Estimated by a model fitted to DFT

Q: What does estimated DFT-HSE06 give for Cl on O's site next to I on O's site in α-Al2O3 [R-3c]?
A: The binding energy (Cl(O)[+1] + I(O)[-1] ⇌ (Cl(O)–I(O))[0], energy released on pairing) is 1.2 eV.

Q: What does ML-estimated DFT-HSE06 give for a carbon atom occupying an oxygen lattice site paired with a cadmium atom occupying a gallium lattice site in beta-gallium(III) oxide [C2/m, No. 12]?
A: The binding energy (C(O)[0] + Cd(Ga)[-1] ⇌ (C(O)–Cd(Ga))[-1], energy released on pairing) is -0.33 eV.

Task: estimate the ML-estimated DFT-HSE06 result for a lanthanum atom occupying a hafnium lattice site paired with an interstitial beryllium atom in o-hafnia [Pca21, No. 29].
Answer: binding energy (neutral defects, energy released on pairing) 3.32 eV

Q: What does ML-estimated DFT-HSE06 give for an indium atom occupying a gallium lattice site paired with an interstitial oxygen atom in α-gallium(III) nitride?
A: The binding energy (neutral defects, energy released on pairing) is -0.09 eV.